Estimates, from a fitted model

compound | ML-estimated hardness [gigapascals]
Ti₀.₈₈W₀.₁₂C is 31.9
Nb₂Ga₀.₉₃Sn₀.₀₇N is 4.43
Sc₂CrIr₅B₂ is 11.3
Bi1.48PtSb0.52 is 4.98
CuNi₂Ge₂Te₅ is 2.59
La₁₅Ga₄Te₂₂ is 2.39
Pb0.8Sn0.2F1.968 is 1.44
NbPO is 12.3
LuMn6Ga0.31Ge5.69 is 7.2
Ti₀.₉₂Dy₀.₀₈Zn₂Sb₂ is 3.56
orthorhombic Tm₀.₅Ca₄.₅Ge₄ (space group #62) is 3.54
cubic CW₀.₄₂Zr₀.₅₈ (space group #225) is 24.0
hexagonal SnO₃ (space group #194) is 6.3
SrEr₂HfCl₂O₅ is 5.4
Ir₂B is 10.3
Ba(AgSi)₂ is 3.64